# Estimates from a network trained on simulations (not first-principles results)

## AlS(20-23) surface [P63/mmc, No. 194]
ML-DFT-LDA results
E_vac − E_VBM: 6.0 eV

## Hg3VGa2Se2Cl6 [P-1], (10-1) surface
ML-DFT (r2SCAN) results
E_vac − E_VBM: 5.5 eV

## InSi4P(1 0 0) surface [C2, No. 5]
ML-r²SCAN+rVV10 results
E_vac − E_VBM: 4.8 eV

## FeCl2 [P-3m1], (0001) surface
ML-r²SCAN+rVV10 results
E_vac − E_VBM: 5.5 eV